Approximate values from a learned model.

formula & symmetry & case & functional & remark & result \\
\hline
Er5Mg4Si3Bi12N2 & Pmmm & - & ML-r2SCAN & - & bulk modulus B$_{0}$ 48.0 GPa \\
CaWON$_{2}$ & P1 & hydrogen at an interstitial site (H$_{\mathrm{i}}$), in the growth that favours it most & ML-r²SCAN with HSE06 band edges & further charges may be stable & E$_{form}$ (E$_{F}$ at midgap) 0.28 eV \\
a-SiO$_{2}$/(Ac,Zr)O$_{x}$/a-HfO$_{2}$ (Ac:Zr = 50:50 in the interlayer) & - & - & ML-r2SCAN & a learned potential made the glass; this method failed a lab check; the HfO2 is largely crystalline & threshold voltage shift ΔV$_{th}$ -0.408 V \\
ordered Ba$_{0.4}$Sr$_{0.6}$O & I$\bar{4}$3m & - & ML-r2SCAN & without LO-TO splitting & ω$_{max}$(Γ) 397 1/cm \\
ordered CoGe$_{0.25}$Si$_{0.75}$ & R3 & - & ML-r2SCAN & - & heat of formation -0.34 eV atom⁻¹ \\
Al$_{2}$W$_{2}$O$_{9}$ & R$\bar{3}$c & - & ML-HSE06 & - & predicted band gap 4.05 eV \\
PtGe$_{2}$/Si(111) interface, with Ca segregated at the interface & - & - & ML-r²SCAN with HSE06 band edges & this method failed a lab check & Schottky barrier height for electrons 0.54 eV \\
Ga$_{2}$HfF$_{6}$ & P$\bar{3}$1m & - & ML-r²SCAN+rVV10 & - & hole eff. mass 0.91 mₑ \\